However they are worded, all statements below give machine-learned estimates of the named method's results, not calculations or measurements. Some random noise has been added.

If estimated DFT-HSE06 is used for a cluster of two S and one Sb substituted next to a vacancy in diamond-cubic Ge (Fd-3m), the resulting total binding energy (neutral cluster relative to all its separate neutral parts, positive if bound) is about 5.7 eV.
If you need the segregation energy (minimum dopant energy over interface sites minus its energy within the semiconductor) for C on a host lattice site in the interfacial region of VPt₂ (relaxed from COD 1538092)/Si(110) (remark: an idealized interface), estimated DFT-r2SCAN gives -0.71 eV.
Estimated DFT-r2SCAN | one Zr atom in an interstitial position where Dy₂O₃ meets SiGe(001) (remark: an idealized interface; a learned potential made the glass) | interface segregation energy (referenced to the dopant inside the semiconductor, negative if the best interface site attracts it) | -5.8 eV
As for Ag(111) on W-terminated tungsten carbide-type WC(0001) with C at 5.9 atoms per nm² where the two meet (remark: not checked against measurements), the interfacial work of separation (both surfaces relaxed, impurity retained by the one that binds it more strongly) with estimated DFT-r2SCAN comes out at about 1.88 J/m².
This section concerns Cr on Si's site next to interstitial Ag in diamond cubic Si (Fd-3m), whose binding energy (positive if they attract) (between neutral defects) in estimated DFT-HSE06 is about 3.21 eV.
According to estimated r2SCAN+rVV10, the relaxed interfacial work of separation for the Re(0001)/X1 oxyorthosilicate-type La₂SiO₅(1̄01) boundary decorated with an amount of S equivalent to 0.27 ML (remark: this method failed a lab check: a work of adhesion's change between two substrates) equals about 0.4 J/m².
The entry for the Co_i defect attached to a monovacancy with two Sb substituted in its first shell in α-germanium records the estimated DFT-HSE06 capture energy (drop in energy on adding one neutral interstitial to the neutral cluster) as 2.8 eV.
If you need the total neutral-cluster binding energy for a vacant site bordered by two Sn and one S in substitutional positions in Si, estimated DFT-HSE06 gives about 4.6 eV.
In the estimated DFT-HSE06 description of a complex of Ag at an interstitial site and Si substituting for O in baddeleyite (ZrO2), the E_bind for neutral defects (positive = bound) is 2.6 eV.
Within the estimated r2SCAN+rVV10 approximation, the film-substrate work of separation (including relaxation, with the impurity remaining on the surface where it is more stable) for In(101) bonded to Mo-terminated CuAl2-type Mo₂B(001) with 13.6 N atoms per square nanometre in between (remark: this method has passed no lab check, and failed one on pairs that react) takes the value 1.3 J/m².
In the estimated DFT-r2SCAN description of the IrGe/Si(111) interface with an extra Mn atom between lattice sites (remark: an idealized interface), the interfacial segregation energy (energy at the preferred interface site, taking the semiconductor interior as zero) is -1.2 eV.
This section concerns C on O's site next to interstitial Cu in alpha-SnO (P4/nmm), whose binding energy (positive if they attract) (between neutral defects) in estimated DFT-HSE06 is 0.99 eV.
We report the estimated DFT-HSE06 trap binding energy (last interstitial only, all species neutral, positive if trapped) for the dopant-decorated vacancy In4V in diamond-cubic germanium with one Pt atom in an interstitial position attached as about 1.6 eV.
Going by estimated r2SCAN+rVV10, the relaxed work of separation (cost per unit area of detaching the film, with the impurity on the more favourable face) for antifluorite-type Na₂O(111) covered first with 11.5 atoms/nm² of O and then with Mo(110) (remark: this method failed a lab check: a work of adhesion's change between two substrates) should be 0.95 J/m².
The predicted film-substrate work of separation (including relaxation, with the impurity remaining on the surface where it is more stable) for a film of Au(001) on rutile-type IrO₂(100) with 1.1e15 atoms/cm² of O at the interface (remark: this method has passed no lab check, and failed one on pairs that react), using estimated r2SCAN+rVV10, is 1.7 J/m².
Estimated r2SCAN+rVV10 puts the relaxed work of separation (impurity left on the energetically preferred surface) for Cu(111) on Ga₂O₃(100) (β-gallia type) with Cl at a dose of 1.3e15 cm^-2 between them (remark: this method failed a lab check: a work of adhesion's change between two substrates) at 0.29 J/m².
Here the relaxed work of adhesion for Ta-terminated TaN(101̄2) (tungsten carbide type) coated with W(110), with F at a dose of 8.2e14 cm^-2 at the boundary (remark: this method has passed no lab check, and failed one on pairs that react) is given by estimated r2SCAN+rVV10 as 1.6 J/m².
The table lists the estimated DFT-r2SCAN interfacial segregation energy for an interface between ScAl₃ (Cu3Au type) and Si(110) containing one Zn atom in place of a host Si atom (remark: an idealized interface) as about -2.1 eV.
